Estimated by a model fitted to DFT

surrogate r2SCAN gives Fe interstitial with charge 0 in wurtzite GaN a migration energy of 1 eV.

ML-estimated HSE06 predicts that the Ta interstitial in charge state +5 in orthorhombic YF3 has a hopping barrier for long-range diffusion of 2.49 eV.

surrogate HSE06 predicts that Co_int [+1] in garnet Y3Al5O12 has a diffusion barrier of 0.64 eV.

ML-predicted r2SCAN gives Ge_int in the 0 charge state in ZnSe in F-43m (zinc-blende) a kinetic barrier to long-range diffusion of 0.64 eV.

estimated HSE06 gives the +1 state of diffusing I interstitials in SiO2 in P3221 (α-quartz) a hopping barrier for long-range diffusion of 0.49 eV.

ML-r2SCAN predicts that the +1 state of H(i) in In2O3 (bixbyite) has a migration enthalpy of 0.93 eV.

surrogate HSE06 gives diffusing C interstitials carrying total charge -2 in Ga2O3 (β-phase) a migration barrier of 1.54 eV.

ML-predicted r2SCAN predicts that Sn(Zn) diffusing via V(Zn) in the 0 charge state in ZnS in F-43m (zinc-blende) has a diffusion barrier of 1.64 eV.

surrogate HSE06 gives S interstitial in charge state +4 in SnO2 in P42/mnm (rutile) a kinetic barrier to long-range diffusion of 1.65 eV.

surrogate r2SCAN predicts that the -1 state of Y on Ca moving with a neighbouring V_Ca in CaF2 in Fm-3m (fluorite-type) has a migration barrier of 2.77 eV.

ML-estimated HSE06 gives Mo_Si + V_Si complex with charge +3 in 4H-SiC a diffusion barrier of 5.54 eV.

ML-predicted r2SCAN gives Si_int with charge 0 in zinc-blende GaP a migration barrier of 0.78 eV.

ML-r2SCAN gives Bi atom at an interstitial site carrying total charge -1 in HfO2 in P21/c (monoclinic) a migration energy of 1.82 eV.

surrogate HSE06 predicts that Ti_i^+2 in SnO in P4/nmm (tetragonal) has a migration enthalpy of 1.02 eV.

estimated r2SCAN predicts that interstitial Si in the +4 charge state in LiTaO3 (rhombohedral) has a migration barrier of 2.1 eV.

ML-estimated HSE06 predicts that As-site P with an adjacent As vacancy with charge -1 in zinc-blende AlAs has a migration barrier of 2.5 eV.